Values estimated by a neural network for materials that may not exist

Calculations on Mg3 O5 Zr1 (P4_2/mnm, no. 136) with ML-r2SCAN meta-GGA yield an electron effective mass m* of 0.77 m_e. With ML-r2SCAN+U, we obtain for Bi2 Co1 Fe1 O12 P2 (P-1, no. 2) an electron effective mass m* of 2.12 m_e. With ML-r2SCAN meta-GGA, we obtain for ordered Ga0.5Al0.5F3 (Fm-3m, no. 225) an electron effective mass m* of 0.55 m_e. With ML-r2SCAN+rVV10, we obtain for K2ZnV2O7 (P-421m) an electron effective mass m* of 15.5 m_e. Calculations on Li4 Nb1 O6 Sc1 (C2, no. 5) with ML-r2SCAN meta-GGA yield an electron effective mass m* of 1.83 m_e. Calculations on K2LiMgBr5 (Cmce) with ML-r2SCAN+rVV10 yield an electron effective mass m* of 0.38 m_e. With ML-r2SCAN+rVV10, we obtain for C2H8AgAsF6N2 (Pnma, no. 62) an electron effective mass m* of 1.34 m_e. With ML-r2SCAN+rVV10, we obtain for H4 K6 S1 (Cmcm, no. 63) an electron effective mass m* of 0.93 m_e. With ML-r2SCAN meta-GGA, we obtain for ordered Ga0.25Al0.75N (Cm, no. 8) an electron effective mass m* of 0.29 m_e. Calculations on Cl8 Mo2 N1 (P2/c, no. 13) with ML-r2SCAN+U+rVV10 yield an electron effective mass m* of 15.9 m_e. With ML-r2SCAN+rVV10, we obtain for Fe1 Rh2 S4 (Fd-3m, no. 227) an electron effective mass m* of 1.26 m_e. With ML-r2SCAN meta-GGA, we obtain for Cs2YbCuH4 (Fddd) an electron effective mass m* of 0.67 m_e. Calculations on HgGaAlSe4 (I-4) with ML-r2SCAN+rVV10 yield an electron effective mass m* of 0.177 m_e. With ML-r2SCAN+rVV10, we obtain for Ag1 Pa1 S1 Te2 (Cmcm, no. 63) an electron effective mass m* of 5.4 m_e. With ML-r2SCAN+rVV10, we obtain for Tl6IF5 (C2/m) an electron effective mass m* of 0.45 m_e. Calculations on C26H31NO3 (P1) with ML-r2SCAN meta-GGA yield an electron effective mass m* of 9.7 m_e. With ML-r2SCAN+rVV10, we obtain for Bi1 La3 O6 (Cmc2_1, no. 36) an electron effective mass m* of 2.08 m_e. With ML-r2SCAN+U, we obtain for Br6 Li1 Na1 U1 (P-31c, no. 163) an electron effective mass m* of 29 m_e. Calculations on Sn8Ge7WF48 (Fmmm) with ML-r2SCAN meta-GGA yield an electron effective mass m* of 6.7 m_e. With ML-r2SCAN+rVV10, we obtain for BaSn2O5 (P-1) an electron effective mass m* of 0.33 m_e. With ML-r2SCAN+rVV10, we obtain for Cs1 Rb2 Ta1 Te4 (I-42m, no. 121) an electron effective mass m* of 0.86 m_e. With ML-r2SCAN+rVV10, we obtain for In1 Mo3 Re3 Se8 (R3, no. 146) an electron effective mass m* of 1.69 m_e. With ML-r2SCAN meta-GGA, we obtain for TlB3I8F4 (P21) an electron effective mass m* of 1.27 m_e. Calculations on Cr1 Ir1 O3 (R-3c, no. 167) with ML-r2SCAN meta-GGA yield an electron effective mass m* of 1.91 m_e.